The numbers that follow are not calculations or measurements: all are machine-learned estimates of what the specified method would give. Some random noise has been added.

The ML-hybrid DFT (HSE06) value of the binding energy of the complex (neutral pair from neutral constituents, energy cost of separating the pair) for the complex formed by cadmium on a lattice site and platinum on a lattice site in α-Ge is 0.4 eV.
Modelling a monovacancy with three Te substituted in its first shell in germanium (Ge) with interstitial Mo attached with ML-hybrid DFT (HSE06), one finds that the trap binding energy (last interstitial only, all species neutral, positive if trapped) is 1.1 eV.
In the ML-hybrid DFT (HSE06) description of a nearest-neighbor O_Si–F_Ge pair in zinc-blende Si0.5Ge0.5 (F-43m, no. 216, atomically ordered alloy), the binding energy of the complex (isolated defects minus complex) for neutral defects is about 2.1 eV.
For reference, the ML-hybrid DFT (HSE06) binding energy E$_b$ for neutral pair from neutral constituents (positive means attraction) for the La–Cu complex (La$_\text{Ge}$–Cu$_\text{i}$) in diamond-cubic germanium (Fd$\bar{3}$m, cubic) is 2.0 eV.
Using ML-hybrid DFT (HSE06), we find that the complex binding energy (> 0 is attractive) for neutral pair from neutral constituents for Sc on Si's site next to interstitial Co in diamond cubic Si (Fd-3m) is 2.0 eV.
If ML-hybrid DFT (HSE06) is used for a nitrogen substitutional on germanium neighboring interstitial platinum in zinc-blende Si<sub>0.5</sub>Ge<sub>0.5</sub> (F-43m, ordered alloy), the resulting association energy (neutral defects, energy cost of separating the pair) is 1.7 eV.
For a complex of substitutional Co on the Ge site and substitutional Pd on the Si site (Co(Ge)–Pd(Si)) in zinc-blende SiGe (No. 216, ordered arrangement of the alloy atoms), we find the ML-hybrid DFT (HSE06) binding energy (positive if they attract) (between neutral defects) to be about 0.3 eV.
As for the gold-chlorine pair (Au_i–Cl_i) in Si-I, the binding energy (positive if they attract) (between neutral defects) with ML-hybrid DFT (HSE06) comes out at 1.1 eV.
